Estimated by a model fitted to DFT

| Crystal | System | Theory | Remark | Donor level (+/0) above E$_{v}$ [eV] |
|---|---|---|---|---|
| alpha-quartz germanium dioxide | (Fe$_{\mathrm{Ge}}$–S$_{\mathrm{O}}$) defect complex | ML-HSE06 hybrid DFT | shallow levels aren't counted | 2.21 |